At the ML-DFT-r2SCAN level, GaAu2Sc3Ca2 (Cm) shows a cohesion energy calculated with SO coupling of 3.91 eV atom⁻¹. According to ML-DFT-HSE06, Ba5Ag2Rb2O7 (P-4m2) has an estimated Eg^dir of 3.22 eV. At the ML-r²SCAN+rVV10 level, Cd(0001)/ZrO2(001) (baddeleyite structure) (remark: this method failed a lab check) shows a work of adhesion (capped at twice the metal surface energy) of 0.57 J m-2. At the ML-DFT-r2SCAN level, AuAl6Hf2 (C2/m) shows an interband ε2 at 0.75 eV of 46.8. At the ML-DFT-r2SCAN level, ZnRu8 (I4/mmm) shows a lowest principal unscreened plasma frequency of 4.07 eV. According to ML-r²SCAN+U, NiCr3Se6O24 (R3) has an estimated Eg^dir of 0.36 eV. At the ML-DFT-r2SCAN level, ZrMgSc (P4/nmm) shows a root-mean-square Fermi velocity of 3.15 ×10⁵ m/s. According to ML-DFT-r2SCAN, TiVMn2 (R-3) has a largest atomic magnetic moment of 2.91 Bohr magnetons. According to ML-DFT-r2SCAN, MnPS3 (P2_1/c) (300 K) has a frequency at which the normalised accumulated lattice thermal conductivity reaches 90% of 94 1/cm. At the ML-DFT-r2SCAN level, Co2Mo3Sc5Zr18 (P-6m2) shows a largest atomic magnetic moment of 0.60 Bohr magnetons. At the ML-r²SCAN+rVV10 shifted to the HSE06 gap level, C24H12Br2O6 (P6_322) shows an estimated onset energy in excess of the band gap Eg of 0.057 eV. According to ML-DFT-r2SCAN, GaAu2Ti3Cs2 (Cm) has an E_form (SOC) of -0.24 eV atom⁻¹. According to ML-DFT-r2SCAN, ordered Cd0.5Zn0.5Se (I-42d) has an abs(dh) of 0.02 pC/N. At the ML-r²SCAN+U+rVV10 level, CoRb3I5 (I4/mcm) shows an energy separation to the next valence band of the same spin of 0.002 eV. According to ML-DFT-r2SCAN, Mn3TaZr2 (Cmmm) has an interband ε2 at 1.25 eV of 22.9. At the ML-r²SCAN with HSE06's shift level, glassy H50C37Si13 (density 1.772 g/cm³) (remark: a learned potential made the glass; this method failed a lab check) shows a refractive index (633 nm) of 1.934.